Learned estimates of DFT results for real and hypothetical materials:

With ML-r²SCAN+rVV10, we obtain for Dy2B2S7 (C2/c) (remark: 4f levels left out) an estimated energy band gap of 2.1 eV.